Surrogate-model predictions

According to ML-predicted r²SCAN+rVV10, MgSc2S4(110) covered by LiO(11-20) has a work of separation of 1.17 J/m².
According to ML-predicted r²SCAN+rVV10, LaTe(100) covered by Tc(0001) has a work of separation of 2.07 J/m².
According to ML-predicted r²SCAN+rVV10, Zn(0001)/ζ-Fe2N-structured W2C(111) (remark: this method has passed no lab check, and failed one on pairs that react) has a work of separation of 2.56 J/m².
At the ML-predicted r²SCAN+rVV10 level, Al(111) covered by TaN(11-20) (P-6m2) shows a work of separation of 3.33 J/m².
At the ML-predicted r²SCAN+rVV10 level, GaSb(100) covered by SnSe(010) (Cmcm) shows a work of separation of 0.51 J/m².
At the ML-predicted r²SCAN+rVV10 level, Ca(100) covered by YPt3(100) shows a work of separation of 3.55 J/m².
At the ML-predicted r²SCAN+rVV10 level, WS2(0001) covered by TaP(001) (remark: this method failed a lab check: work of separation) shows a work of separation of 1.9 J/m².
At the ML-predicted r²SCAN+rVV10 level, Im-3m Li(100) on P42/mnm SnO2(100) (remark: this method failed a lab check: work of separation) shows a work of separation of 2.51 J/m².
According to ML-predicted r²SCAN+rVV10, P-3m1 Ti2O(10-10) on P4/mmm FeNi(001) has a work of separation of 5.08 J/m².
According to ML-predicted r²SCAN+rVV10, HfTe2(0001) covered by VIr3(111) has a work of separation of 1.09 J/m².
At the ML-predicted r²SCAN+rVV10 level, Mo3Al2C(110) covered by Ni3Sn4(20-1) shows a work of separation of 3.01 J/m².
According to ML-predicted r²SCAN+rVV10, ScAlN2(010) [wurtzite (10-10)] covered by SrY2O4(001) has a work of separation of 2.1 J/m².
According to ML-predicted r²SCAN+rVV10, Pd(111) covered by Ni3P(100) has a work of separation of 3.49 J/m².
According to ML-predicted r²SCAN+rVV10, LaCuOS(102) covered by MoSi2(110) (remark: this method failed a lab check: work of separation) has a work of separation of 1.36 J/m².
According to ML-predicted r²SCAN+rVV10, Al(111)/berlinite-structured AlPO4(10−12) (remark: this method failed a lab check: a work of adhesion's change between two substrates) has a work of separation of 0.8 J/m².
At the ML-predicted r²SCAN+rVV10 level, P63/mmc Ru(0001) on C2/m Nb2Se(100) shows a work of separation of 3.33 J/m².